{"compound": "orthorhombic Sc3SiS2", "space_group": "Immm", "system": "V_Sc migration, path: the easiest", "method": "ML-r²SCAN+rVV10 on a learned potential's paths", "diffusion energy barrier [eV]": 2.00}
{"compound": "In2Te4O11", "space_group": "C2/c", "system": "In migration by the vacancy mechanism, charge: 3, path: the easiest", "method": "ML-HSE06 on a learned potential's paths", "diffusion energy barrier [eV]": 1.85}
{"compound": "L12 Ni3Au", "system": "V_Ni migration, path: the easiest", "method": "ML-r²SCAN on a learned potential's paths", "diffusion energy barrier [eV]": 0.95}
{"compound": "ZnP2", "space_group": "C2/c", "system": "Zn migration by the interstitial mechanism, charge: 2, path: the easiest", "method": "ML-r²SCAN on a learned potential's paths", "diffusion energy barrier [eV]": 0.43}
{"compound": "tetragonal SrFeCuAs2", "space_group": "I-4m2", "system": "V_As migration, path: the easiest", "method": "ML-r²SCAN on a learned potential's paths", "diffusion energy barrier [eV]": 0.95}
{"compound": "tetragonal calcium magnesium oxide", "space_group": "P4/mmm", "system": "V_O migration, path: the easiest", "method": "ML-r²SCAN on a learned potential's paths", "diffusion energy barrier [eV]": 1.02}
{"compound": "orthorhombic K3GaBi2", "space_group": "Ibam", "system": "V_Ga migration, ion charge: 2, path: the easiest", "method": "ML-r²SCAN+rVV10 on a learned potential's paths", "diffusion energy barrier [eV]": 1.12}
{"compound": "RaMg(CO3)2", "space_group": "R-3m", "system": "O migration by the vacancy mechanism, charge: -2, path: the easiest", "method": "ML-r²SCAN on a learned potential's paths", "diffusion energy barrier [eV]": 0.64}
{"compound": "monoclinic Cu2(AsO4)F", "space_group": "C2/c", "system": "interstitial F diffusion, ion charge: -1, path: the easiest", "method": "ML-r²SCAN on a learned potential's paths", "diffusion energy barrier [eV]": 0.24}
{"compound": "tetragonal CaRhBi3", "space_group": "P4/nmm", "system": "V_Ca migration, path: the easiest", "method": "ML-r²SCAN on a learned potential's paths", "diffusion energy barrier [eV]": 1.41}
{"compound": "Mg2CdNi6As4P2", "space_group": "I4/mmm", "system": "Cd migration by the vacancy mechanism, path: the easiest", "method": "ML-r²SCAN on a learned potential's paths", "diffusion energy barrier [eV]": 1.04}
{"compound": "monoclinic SrYBi5O10", "space_group": "Pc", "system": "V_Sr migration, ion charge: 2, path: the easiest", "method": "ML-HSE06 on a learned potential's paths", "diffusion energy barrier [eV]": 1.94}
{"compound": "cubic Sr6HfO8", "space_group": "Fm-3m", "system": "V_Sr migration, ion charge: 2, path: the easiest", "method": "ML-HSE06 on a learned potential's paths", "diffusion energy barrier [eV]": 1.00}
{"compound": "tetragonal Ba2Sr2In2O", "space_group": "I4/mmm", "system": "V_Ba migration, ion charge: 2, path: the easiest", "method": "ML-HSE06 on a learned potential's paths", "diffusion energy barrier [eV]": 0.71}
{"compound": "monoclinic Ba2PaN3", "space_group": "C2/m", "system": "V_Pa migration, ion charge: 1, path: the easiest", "method": "ML-HSE06 on a learned potential's paths", "diffusion energy barrier [eV]": 2.43}
{"compound": "monoclinic C10H8ClN3O4", "space_group": "P2_1", "system": "interstitial N diffusion, ion charge: 2, path: the easiest", "method": "ML-HSE06 on a learned potential's paths", "diffusion energy barrier [eV]": 0.81}